Machine-learning estimates, not calculations

## bixbyite In2O3 (Ia-3), single In vacancy next to Hf occupying one In site
ML-predicted HSE06 results
remark: shallow levels aren't counted
+2/+1 thermodynamic level (from VBM): 0.49 eV

## zinc-blende AlAs, phosphorus at an aluminum site beside sodium substituting for aluminum
ML-HSE06 results
remark: shallow levels aren't counted
location of ε(0/-1) above the valence band edge: 1.79 eV

## zinc-blende ZnSe, K interstitial next to a Zn_i interstitial
ML-predicted HSE06 results
remark: shallow levels aren't counted
ε(+3/+1) − E_V: 1.58 eV

## hexagonal La2O3, nearest-neighbour pair of Na substituting for La and Cl substituting for O
estimated HSE06 results
remark: shallow levels aren't counted
energy of the +3/+1 transition above the valence band top: 0.66 eV

## 2H-MoS2, Te replacing a S atom paired with interstitial Be
ML-predicted HSE06 results
remark: shallow levels aren't counted
transition level above valence band (+2/+1): 0.91 eV

## diamond cubic Si, Li replacing a Si atom paired with an extra, interstitial C atom
ML-estimated HSE06 results
remark: shallow levels aren't counted
thermodynamic charge transition level (+1/0) from the valence band: 0.37 eV

## zinc-blende InP, Ga substituting for P paired with Na at an In site
estimated HSE06 results
remark: shallow levels aren't counted
+2/0 charge-state transition energy above the VBM: 0.74 eV

## monoclinic HfO2 (P21/c), complex of tungsten on the hafnium site and tungsten in place of one hafnium atom
ML-estimated HSE06 results
remark: shallow levels aren't counted
location of ε(+2/+1) above the valence band edge: 3.28 eV

## wurtzite AlN, W_Al-V_N complex
surrogate HSE06 results
remark: shallow levels aren't counted
location of ε(+4/+3) above the valence band edge: 0.88 eV

## zinc-blende GaAs (F-43m), first-neighbour pair formed by substitutional Ba on the Ga site and Mn on the Ga sublattice
surrogate HSE06 results
remark: shallow levels aren't counted
-1/-2 ionization level above the VBM: 0.79 eV

## 4H-SiC, nearest-neighbor pair of Be in place of one C atom and a B_C substitution
ML-predicted HSE06 results
remark: shallow levels aren't counted
transition level above valence band (+1/0): 0.45 eV

## m-ZrO2, one W atom in place of a host Zr atom immediately neighbouring In substituting for Zr
estimated HSE06 results
remark: shallow levels aren't counted
transition level above valence band (+2/+1): 0.25 eV

## Ge-I, substitutional Lu on the Ge sublattice next to an O interstitial
ML-predicted HSE06 results
remark: shallow levels aren't counted
transition level above valence band (+1/-1): 0.25 eV

## wurtzite ZnO (P63mc), complex of the N-on-O substitution and a single Si atom replacing O at nearest-neighbour separation
ML-HSE06 results
remark: shallow levels aren't counted
+1/-1 thermodynamic level (from VBM): 2 eV

## bulk 2H-WSe2, nearest-neighbor pair of a vacant W site and substitutional Mn on the W sublattice
ML-HSE06 results
remark: shallow levels aren't counted
transition level for +1/0 relative to the VBM: 0.07 eV

## α-quartz SiO2, single Na interstitial adjacent to Li at a site normally held by Si
ML-predicted HSE06 results
remark: shallow levels aren't counted
transition level above valence band (0/-1): 2.6 eV

## hafnon (HfSiO4), C at a site normally held by Hf immediately neighbouring Nb occupying one Hf site
ML-predicted HSE06 results
remark: shallow levels aren't counted
location of ε(-4/-5) above the valence band edge: 6.59 eV

## zinc-blende SiGe, nearest-neighbour configuration of one Ni atom in an interstitial position and O at a site normally held by Ge, an ordered alloy
estimated HSE06 results
remark: shallow levels aren't counted
thermodynamic +1/0 level above the valence band: 0.23 eV

## theta-Al2O3, F on O's site next to interstitial Na
surrogate HSE06 results
remark: shallow levels aren't counted
(+2/0) level measured from the valence band maximum: 5.11 eV

## β-Ga2O3, complex of Hf on the Ga site and an extra, interstitial Cl atom
ML-predicted HSE06 results
remark: shallow levels aren't counted
transition level above valence band (+2/+1): 2.28 eV

## HfZrO4 (Pc), Ti_Hf-N_i pair, an ordered alloy
surrogate HSE06 results
remark: shallow levels aren't counted
transition level above valence band (+3/+2): 1.65 eV

## diamond (C), F on C's site next to interstitial C
estimated HSE06 results
remark: shallow levels aren't counted
+2/+1 charge-state transition energy above the VBM: 0.07 eV

## wurtzite BeO, 1NN complex of F on the O sublattice with the Fe interstitial
surrogate HSE06 results
remark: shallow levels aren't counted
ε(+3/+2) − E_V: 2.68 eV

## bixbyite Y2O3, complex of I occupying one O site and the H interstitial at nearest-neighbour separation
ML-predicted HSE06 results
remark: shallow levels aren't counted
+3/+2 level relative to the VBM: 0.32 eV

## cubic BN, V_N-K_i pair
ML-estimated HSE06 results
remark: shallow levels aren't counted
transition level above valence band (+2/+1): 3 eV

## bixbyite Sc2O3, Sb on Sc's site next to Ti on Sc's site
surrogate HSE06 results
remark: shallow levels aren't counted
transition level above valence band (-2/-3): 5.41 eV

## ZrSiO4 (I41/amd), P atom occupying an O site beside Be at a Si site
surrogate HSE06 results
remark: shallow levels aren't counted
(-1/-2) level measured from the valence band maximum: 3.98 eV

## rock-salt MgO, Zn atom occupying a Mg site paired with a C atom at an interstitial site
ML-HSE06 results
remark: shallow levels aren't counted
thermodynamic 0/-1 level above the valence band: 4.69 eV

## zinc-blende BAs, missing arsenic atom beside substitutional titanium on the boron sublattice
ML-predicted HSE06 results
remark: shallow levels aren't counted
transition level for 0/-1 relative to the VBM: 1.26 eV

## bulk 2H-WS2, Sn_W-S_i complex
ML-HSE06 results
remark: shallow levels aren't counted
-1/-2 ionization level above the VBM: 0.56 eV

## In0.5Ga0.5As, with In and Ga in alternate (001) planes (the real alloy is mostly random), Mn_In-In_i complex
surrogate HSE06 results
remark: shallow levels aren't counted
position of the +2/0 level above the VBM: 0.54 eV

## zinc-blende GaP, Cl on P's site next to O on P's site
ML-estimated HSE06 results
remark: shallow levels aren't counted
ε(0/-1) above the valence band maximum: 1.98 eV